Surrogate-model predictions

Compound	Method	Remark	W_sep [J m-2]
hexagonal VB2(10-11) deposited on body-centered cubic W(110)	surrogate r2SCAN+rVV10	-	4.7
hexagonal Dy(10-10) deposited on tetragonal TiAl(101)	surrogate r2SCAN+rVV10	-	2.52
olivine-type BeAl2O4(100) deposited on orthorhombic BaCO3(100)	surrogate r2SCAN+rVV10	-	1.24
Cd(0001)/LaOCl(001) (matlockite structure) interface	surrogate r2SCAN+rVV10	this method failed a lab check: a work of adhesion's change between two substrates	0.34
orthorhombic WTe2(001) deposited on trigonal SrMg2Sb2(10-11)	surrogate r2SCAN+rVV10	this method failed a lab check: work of separation	0.31
cubic HfO2(111) deposited on cubic CaSe(100)	surrogate r2SCAN+rVV10	-	0.64
cubic CoSi(110) deposited on trigonal Ti6O(0001)	surrogate r2SCAN+rVV10	-	4.19
P4/nmm CaHI(001) on C2/m Sb2AsS2(20-1)	surrogate r2SCAN+rVV10	-	0.25